Properties predicted by machine learning for possibly hypothetical materials.

[ML-DFT (r2SCAN)] rhombohedral IrAu2RhBa6 [#146]: spin polarisation at Fermi level = -10 %
[ML-DFT (r2SCAN)] ScMo2C2 [R-3m]: elastic constant (C11) = 431 GPa